Estimates, from a fitted model

For each compound: ML-estimated band gap E_g [eV]; ML-estimated volume per atom [Å³]; ML-estimated formation enthalpy [eV/atom]; ML-estimated Debye temperature [K]; ML-estimated highest phonon frequency [cm-1]
SnSeO 1.5 19.6 -1.07 249 540
Sn0.99In0.005Cr0.015Ga0.02Te 0.23 32 -0.29 191 73
Cs2PbIBr5 (space group No. 225) 2.0 39 -1.28 107 180
CsLi1.4W0.6O6 3.6 14.7 -1.44 245 950
FeCuS0.1Se1.9 0.19 21 -0.37 235 290
Cs2GeTeCl6 2.2 32 -1.46 145 340
Ba3Ho2(PSe4)4 2.2 28 -1.15 185 440
Nb3TlInCl11 1.5 25 -1.39 174 410